Values estimated by a neural network for materials that may not exist (not calculations):

monoclinic In2Pd4Ba3 (space group C2/m)
functional: ML-r2SCAN
Im ε_inter at ħω = 5 eV: 3.93

La6Au2NSe3 (space group C2/m)
functional: ML-r²SCAN+rVV10
Im ε_inter at ħω = 5 eV: 7.19

monoclinic Ca3Ge2SbAs7 (space group C2/m)
functional: ML-r²SCAN+rVV10
Im ε_inter at ħω = 5 eV: 9.7

orthorhombic Al11Co38Fe15 (space group Pmm2)
functional: ML-r2SCAN
Im ε_inter at ħω = 5 eV: 5.83

hexagonal GaRu2C (space group P63/mmc)
functional: ML-r2SCAN
Im ε_inter at ħω = 5 eV: 11.8

trigonal Li2IrSb6 (space group P-31m)
functional: ML-r2SCAN
Im ε_inter at ħω = 5 eV: 6.98

La2Pd3Si5 (space group Ibam)
functional: ML-r2SCAN
Im ε_inter at ħω = 5 eV: 9.1

orthorhombic Mg2Ag3La2 (space group Cmcm)
functional: ML-r2SCAN
Im ε_inter at ħω = 5 eV: 5.00

tetragonal Ir4TiLa2Ge3 (space group P-4m2)
functional: ML-r2SCAN
Im ε_inter at ħω = 5 eV: 10.2

orthorhombic ZnMn4Sr (space group Pmma)
functional: ML-r2SCAN
Im ε_inter at ħω = 5 eV: 5.40

hexagonal AlSc4C2Se (space group P-6m2)
functional: ML-r2SCAN
Im ε_inter at ħω = 5 eV: 7.95

Mo2NiPt (space group Pmmn)
functional: ML-r2SCAN
Im ε_inter at ħω = 5 eV: 11.0

tetragonal Sn2Pd9Sr (space group P4/mmm)
functional: ML-r2SCAN
Im ε_inter at ħω = 5 eV: 5.95

Mg2Ag3AlSn4 (space group P-4m2)
functional: ML-r2SCAN
Im ε_inter at ħω = 5 eV: 3.64

Pd7CoGe2 (space group I4/mmm)
functional: ML-r2SCAN
Im ε_inter at ħω = 5 eV: 5.78

orthorhombic Fe2Mn2GeAs (space group Pmma)
functional: ML-r2SCAN
Im ε_inter at ħω = 5 eV: 9.0

orthorhombic PtNi2Co3 (space group Cmmm)
functional: ML-r2SCAN
Im ε_inter at ħω = 5 eV: 5.09

Sc4TcGa (space group F-43m)
functional: ML-r2SCAN
Im ε_inter at ħω = 5 eV: 7.01

rhombohedral ZnRh4Hf2Al (space group R-3m)
functional: ML-r2SCAN
Im ε_inter at ħω = 5 eV: 14.1

monoclinic MoV4Ta3Ac4 (space group C2)
functional: ML-r2SCAN
Im ε_inter at ħω = 5 eV: 8.02

ThCu2Ni2As10 (space group P63/mmc)
functional: ML-r2SCAN
Im ε_inter at ħω = 5 eV: 8.8

tetragonal Ga3Sc2Y (space group P4/mmm)
functional: ML-r2SCAN
Im ε_inter at ħω = 5 eV: 7.09

tetragonal IrRh4Co5 (space group P4/mmm)
functional: ML-r2SCAN
Im ε_inter at ħω = 5 eV: 5.65

trigonal Hg3CaBrF (space group P3m1)
functional: ML-r2SCAN
Im ε_inter at ħω = 5 eV: 3.11